Formula; Method; Remark; Work of separation [J/m²]
bilayer of In2I5; ML-r2SCAN+rVV10; this method failed a lab check; 0.187
bilayer LuSe3; ML-r2SCAN+rVV10; this method failed a lab check; 0.385
bilayer of Ti3TeCl7; ML-r2SCAN+rVV10; this method failed a lab check; 0.209
bilayer InTeBr; ML-r2SCAN+rVV10; this method failed a lab check; 0.203